1. CoW9B6 (I4/m): ML-r²SCAN shear modulus 193 GPa
2. C-doped hcp-Co at 650 K: ML-r²SCAN Gibbs free energy of grain boundary segregation -0.55 eV
3. Fm-3m Rb2Se(111) on Immm Rb2PtS2(001): ML-r2SCAN+rVV10 with HSE06 band edges VBM of Rb2Se relative to Rb2PtS2 -0.38 eV
4. two-layer PdTeBr2: ML-r2SCAN+rVV10 (remark: this method failed a lab check) energy per unit area required to separate the layers 0.294 J m⁻²
5. amorphous Se51Ag31Te18: ML-r2SCAN+rVV10 (remark: a learned potential made the glass) energy of formation 0.01 eV per atom
6. Zn2Ge2AsP3 (C2), Al replacing Ge, in the growth limit that most favours this defect: ML-r2SCAN with HSE06 band edges (remark: further charges may be stable) defect formation energy with E_F halfway between the VBM and CBM -0.17 eV
7. amorphous SiO2-Ga2O3-MgO (molar ratio 63.3:13:23.7): ML-r2SCAN+rVV10 (remark: a learned potential made the glass) material density 3.02 g/cc
8. Co5Si2Os2 (P-6m2): ML-PBEsol shear modulus 114 GPa
9. GdHS (P-6m2): ML-r²SCAN hole effective mass 0.40 m0
10. Pt3Al2O8(001) slab (P-1), from the bulk band edges: ML-r2SCAN+U ionization potential (IP) 6.34 eV
11. potassium hypophosphite (KH2PO2) (C2/c): ML-r²SCAN clamped-ion dielectric permittivity ε(∞) 2.26
12. Ga5Ti5Sb3N3O3 (Cmm2): ML-r²SCAN ΔH_f -1.39 eV per atom